ML-r2SCAN with HSE06's shift gives melt-quenched amorphous Si0.58B0.18Sr0.13Al0.11OxNy (N/(N+O) = 0.65) (remark: a learned potential made the glass; this method failed a lab check) an estimated Tauc bandgap Eg of 4.69 eV.
ML-DFT-HSE06 gives Ac3Mg2MnO9 (P-3m1) an estimated bandgap of 0.00 eV.